Ni2YTaO6 (210) surface (Fm-3m), from the bulk band edges by ML-hybrid DFT (HSE06) => ionization potential 6.78 eV
silica (001) surface (Fddd), from the bulk band edges by ML-hybrid DFT (HSE06) => ionization potential 10.40 eV
BaSrVO(PO4)2 (P21/c), (100) surface, from the bulk band edges by ML-hybrid DFT (HSE06) => ionization potential 7.62 eV
CrSeO4 (112) surface (Cmcm), from the bulk band edges by ML-hybrid DFT (HSE06) => ionization potential 7.47 eV
Rb2PuO2Br4 (100) surface (C2/m), from the bulk band edges by ML-r2SCAN+rVV10 => ionization potential 6.37 eV
CdCuP2O7 (001) surface (P2_1/c), from the bulk band edges by ML-DFT (r2SCAN) => ionization potential 7.22 eV
Ta2SiO7 (110) surface (Cmmm), from the bulk band edges by ML-DFT (r2SCAN) => ionization potential 7.79 eV
Zn2InAgSe2S2 (010) surface (Pmm2), from the bulk band edges by ML-hybrid DFT (HSE06) => ionization potential 5.99 eV